Machine-learning estimates, not calculations

{"formula": "monoclinic HfO2", "sg": "P21/c", "case": "Sc on Hf's site next to interstitial N", "xc": "ML-predicted HSE06", "remark": "shallow levels aren't counted", "transition level above valence band (0/-2) [eV]": 2.9}
{"formula": "alpha-Al2O3", "sg": "R-3c", "case": "Fe on Al's site next to Fe on Al's site", "xc": "surrogate HSE06", "remark": "shallow levels aren't counted", "transition level above valence band (+1/0) [eV]": 1.07}
{"formula": "4H-silicon carbide", "case": "pair made of a F interstitial and B at the Si position (F_{i}–B_{Si})", "xc": "ML-HSE06", "binding energy (positive if they attract) (Fermi level at the valence band's top) [eV]": 1.63}